# Learned estimates of DFT results for possibly hypothetical materials (not first-principles results)

Q: What does an ML model of a dielectric-dependent hybrid+SOC give for BiYO3/LaScO3 on SrTiO3(001) (remark: this method failed a lab check)?
A: The hole barrier from the first layer into the second is 1.10 eV.

Task: estimate the ML model of a learned potential result for amorphous Al92Sr8 oxide.
Answer: density 3.09 g/cm³